WC in contact with SiGe (100) by ML-r2SCAN with HSE06 band edges (remark: this method failed a lab check) -> φ_Bn 0.66 eV
LiH5C3O4 (P2_1/c), (010) slab by ML-r²SCAN -> ionization potential 6.22 eV
KNbO3/KTa0.5Sb0.5O3 on Ba0.5Sr0.5TiO3(001) by an ML model of a dielectric-dependent hybrid+SOC (remark: this method failed a lab check) -> VBM of the first layer relative to the second layer 0.54 eV
melt-quenched amorphous As28Ge11Sb2Se59 by ML-HSE06 (remark: a learned potential made the glass) -> predicted bandgap without tail states 2.25 eV
TiMo2B2 (P4/mbm) by ML-r²SCAN -> plasma frequency 3.16 eV
CaAl2O4 (Pna21) by ML-r²SCAN -> average electron effective mass 0.45 mₑ
melt-quenched amorphous Si0.62Al0.33Y0.05O1.122N0.458 by an ML model of a learned potential -> density ρ 2.83 g/cm³
Rh3Ge (Pm-3m), Ge and Rh on each other's sites, charge: 0 by ML-r²SCAN -> swap energy ΔE_swap for two nearby atoms 1.61 eV
orthorhombic Zn2PN3 (100) contacted by cubic TbZn (111) by ML-r2SCAN+rVV10 with HSE06 band edges (remark: this method failed a lab check; 4f levels left out) -> φ_Bn 1.93 eV
melt-quenched amorphous 45.9ZrO2-32.8TiO2-9.3Sc2O3-12HfO2 (mol%) by ML-r2SCAN+rVV10 (remark: a learned potential made the glass) -> elastic modulus (E) 136 GPa
Fr1 Sb1 Se7 Tl3 Y2 (P1) by ML-r2SCAN+rVV10 -> average electron effective mass 2.19 mₑ
amorphous Hf68Ti19Al13 oxide by ML-r²SCAN (remark: a learned potential made the glass) -> static relative permittivity ε_r 19.4
InTaO4 (P2/c), interstitial Ta, in the growth that favours it most by ML-r2SCAN with HSE06 band edges (remark: further charges may be stable) -> E_form (E_F at midgap) 1.39 eV
KMo3Si2O9 (Ama2), (010) surface by ML-r²SCAN -> surface formation energy 1.15 J/m2
bilayer of Bi4S3Se3 by ML-r2SCAN+rVV10 (remark: this method failed a lab check) -> W_sep 0.286 J/m2
Td-MoTe2 contact to ML ZrS3 by ML-r2SCAN+rVV10 with HSE06 band edges (remark: this method failed a lab check) -> φ_Bn 0.25 eV
hexagonal MgB2 (10-10)/hexagonal WSe2 (0001) by ML-r2SCAN+rVV10 (remark: this method failed a lab check) -> ideal work of separation 0.57 J/m2
Mg1 Mn3 O13 P3 (P2_1/m) by ML-r2SCAN+U -> hole effective mass 3.4 mₑ
In2 Mg1 O13 Ru2 Sr4 (C2/m) by ML-r²SCAN -> electronic part of the relative permittivity at the r²SCAN level 5.57
ordered FeGe0.2Si0.8 (P2_12_12_1), (110) slab by ML-r²SCAN -> work function 4.87 eV
bilayer of InSeCl by ML-r2SCAN+rVV10 (remark: this method failed a lab check) -> W_sep 0.207 J/m2
Mn2CuAl intermetallic (Fm-3m) by ML-r²SCAN -> enthalpy of formation -0.16 eV per atom
Th31Lu intermetallic (Pm-3m) by ML-PBEsol -> bulk modulus B_0 59 GPa
amorphous Si54Al26B20 oxynitride with 7% N by ML-r2SCAN+rVV10 (remark: a learned potential made the glass) -> elastic modulus (E) 74 GPa